Estimated by a model fitted to DFT

| Crystal | Symmetry | Case | Functional | Remark | Result |
|---|---|---|---|---|---|
| monoclinic HfO2 | P21/c | 1NN complex of a single Na interstitial with Al occupying one Hf site | ML-estimated HSE06 | - | complex binding energy, Al_Hf(-1) + Na_i(+1) → Al_Hf–Na_i(0) 1.06 eV |
| SiC | F-43m | 0 state of Be_i, 3C | surrogate r2SCAN | - | kinetic barrier to long-range diffusion 2.11 eV |
| wurtzite GaN | - | single Fe interstitial in the first coordination shell of substitutional Ta on the Ga site | estimated HSE06 | - | binding energy (positive if they attract) (between neutral defects) 0.65 eV |
| HfZrO4 | Pc | first-neighbour pair formed by a single Li interstitial and a single O vacancy, an ordered alloy | ML-HSE06 | - | binding energy (positive if they attract) (between neutral defects) 1.17 eV |
| β-Ga2O3 | C2/m | nearest-neighbour configuration of the Ga_i defect and the Li-on-Ga substitution | ML-HSE06 | shallow levels aren't counted | transition level above valence band (+2/+1) 0.72 eV |
| germanium | - | nearest-neighbor pair of interstitial Cr and B replacing a Ge atom | ML-estimated HSE06 | - | binding energy (positive if they attract) (between neutral defects) 1.15 eV |